To the reader: each result here is what a machine-learned model estimates the named functional would give, not a calculation or measurement. Some random noise has been added.

Estimated interfacial work of separation (both surfaces relaxed, impurity retained by the one that binds it more strongly) for the TiN(001)/TiSi2(111) (C49 structure) junction incorporating O at an areal density of 4.4 nm^-2 (remark: this method has passed no lab check, and failed one on pairs that react) (estimated r2SCAN+rVV10): 1.5 J/m².
The estimated r2SCAN value of the separation energy per unit area (after relaxation, impurity kept on the side that minimizes the energy) for the interface between In(101) and TaN(110) (rock salt structure) containing Al at 1/4 monolayer coverage (remark: not checked against measurements) is 1.6 J/m2.
For Zn(0001) on Al2O3(0001) (corundum structure) with 2.6e14 Al atoms per square centimetre trapped beneath the film (remark: this method failed a lab check: a work of adhesion's change between two substrates), the relaxed work of separation (cost per unit area of detaching the film, with the impurity on the more favourable face) at the estimated r2SCAN+rVV10 level of theory is 1.6 J/m2.
For Sn(100) in contact with ZrO2(001) (tetragonal zirconia structure) across an interface containing 9.2 atoms of H per square nanometre (remark: not checked against measurements), we find the estimated r2SCAN separation energy per unit area (after relaxation, impurity kept on the side that minimizes the energy) to be 0.08 J/m².
The estimated r2SCAN+rVV10 relaxed work of separation (impurity left on the energetically preferred surface) for the interface between Sn(100) and VC(001) (rock salt structure) containing 3.9 Al atoms per square nanometre (remark: this method has passed no lab check, and failed one on pairs that react) is about 1.6 J/m2.
For the Ni(111)/polar orthorhombic hafnia-type ZrO2(100) interface after the addition of N at a dose of 6.5e14 cm^-2 (remark: this method failed a lab check: a work of adhesion's change between two substrates), the relaxed work of adhesion expected from estimated r2SCAN+rVV10 is about 0.9 J/m².
Our estimated r2SCAN+rVV10 estimate of the work of adhesion (energy per area to part the interface into relaxed surfaces, leaving the impurity where the energy is lower) for the TiN(001)/FeB-type TiSi(210) junction incorporating an amount of S equivalent to 0.35 ML (remark: this method has passed no lab check, and failed one on pairs that react) is 1.1 J/m².
For the relaxed interfacial work of separation of the Mg(0001)/rhombohedral oxyfluoride-type YOF(0001) interface with 2/3 ML of O (remark: not checked against measurements), estimated r2SCAN yields about 0.85 J/m².
We report the estimated r2SCAN+rVV10 relaxed interfacial work of separation for Pd(111) in contact with tugarinovite-type MoO2(-101) across an interface containing Mg at a dose of 9.9e14 cm^-2 (remark: this method has passed no lab check, and failed one on pairs that react) as 2.2 J/m2.
Q: What is the estimated r2SCAN+rVV10 work of separation (relaxed separated slabs minus the joined interface, per unit area, with the impurity on its preferred side) for an interface holding 2/3 ML of N between Ta(110) and corundum-type Al2O3(11-20) (remark: this method failed a lab check: a work of adhesion's change between two substrates)? A: 2.5 J/m².
Result for an interface holding 3.3e14 H atoms per square centimetre between Al(111) and Zr-ended aluminium diboride-type ZrB2(0001) (remark: not checked against measurements), estimated r2SCAN level, relaxed work of separation: 2.75 J/m².
With exchange and correlation described by estimated r2SCAN+rVV10, the relaxed work of separation (impurity left on the energetically preferred surface) for the Bi(0001)/NiGe(011) (MnP structure) stack with 4.2 atoms/nm² of N between the layers (remark: this method has passed no lab check, and failed one on pairs that react) is 1.16 J/m².
Within the estimated r2SCAN approximation, the film-substrate work of separation (including relaxation, with the impurity remaining on the surface where it is more stable) for Ni(111) deposited over Cl at an areal density of 8.8 nm^-2 on Y2O3(110) (bixbyite structure) (remark: not checked against measurements) takes the value about 0.4 J/m².
The estimated r2SCAN+rVV10 film-substrate work of separation (including relaxation, with the impurity remaining on the surface where it is more stable) for Ag(111)/TiSi-ended Mn5Si3-type Ti5Si3(10-11) with 1.4e15 Si atoms per square centimetre between film and substrate (remark: this method has passed no lab check, and failed one on pairs that react) is 1.6 J/m2.
The relaxed work of separation (cost per unit area of detaching the film, with the impurity on the more favourable face) obtained with estimated r2SCAN+rVV10 for Re(0001)/rock salt-type NbN(001) with 11.3 atoms/nm² of H between film and substrate (remark: this method has passed no lab check, and failed one on pairs that react) is 1.5 J/m².
For anti-CdI2-type Nb2C(0001) coated with W(110), with Cr at 1/4 monolayer coverage at the boundary (remark: not checked against measurements), the estimated r2SCAN relaxed work of separation (impurity left on the energetically preferred surface) is 4.25 J/m2.
For reference, the estimated r2SCAN+rVV10 interfacial work of separation (both surfaces relaxed, impurity retained by the one that binds it more strongly) for Cd(0001)/rock salt-type CaO(110) with O at 8.0 atoms per nm² between film and substrate (remark: this method failed a lab check: a work of adhesion's change between two substrates) is 1.5 J/m2.
